ML estimates for materials that may not exist.

an ML model of the study of adsorption in HSE06+D4 (starting from r2SCAN+D4's structures) run on Ca7Nb7Pt27Rh3 (No. 12), (10-1) face finished: E_ads of CO (HSE06+D4) = -2.2 eV
ML-DD-RSH-CAM run on Cu3VS4 (No. 215), H_i defect (remark: further charges may be stable) finished: (0/+) thermodynamic transition level above the valence band edge = 0.4 eV
ML-r2SCAN+rVV10 run on KPuMgTe5 (No. 125), (310) face finished: ionization potential (IP) = 4.5 eV
ML-r2SCAN run on amorphous zirconium silicon calcium oxide (Si/(Zr+Si+Ca) = 0.37, Ca/(Zr+Si+Ca) = 0.15) (remark: a learned potential made the glass) finished: static dielectric constant = 13
ML-r2SCAN run on Nb (Im-3m), dilute Ag solute finished: enthalpy of solution from the pure element = 0.7 eV
ML-r2SCAN+rVV10 run on Cs2Sr4CuBr11 (No. 217) finished: estimated band-gap energy = 3.0 eV
ML-r2SCAN+rVV10 run on Pd3AgP (No. 11), (100) face finished: work function = 4.7 eV
ML-r2SCAN run on Zr3MnC2 (No. 194), V_Mn^{×} defect, Mn-rich finished: ΔEf = 1.6 eV
ML-r2SCAN run on Li4Sr2LuAlSiN6 (No. 8), (10-1) face finished: surface energy = 1.0 J/m^2
ML-r2SCAN+rVV10 run on In6Pd5Au3Se12 (No. 42) finished: bulk elastic modulus = 67 GPa
ML-HSE06 run on LiYSe2 (No. 166) finished: low-frequency dielectric constant = 19
ML-r2SCAN+U and HSE06 run on Bi2Ni2O5 (No. 14) finished: high-frequency relative permittivity = 5.8
ML-r2SCAN run on LaPtCo (No. 74), (103) face finished: surface energy = 1.1 J/m^2
ML-r2SCAN+rVV10 run on Rb6AlAs3 (No. 11) finished: me* = 0.22 m_e
ML-r2SCAN run on interface between HfCr and a-SiO2 (remark: a learned potential made the glass; this method failed a lab check) finished: metal gate effective work function = 3.7 eV
ML-HSE06 run on Ag3SbSe2S2 (No. 5), Sr_Ag defect (remark: further charges may be stable) finished: (0/+) thermodynamic transition level above the valence band edge = 1.1 eV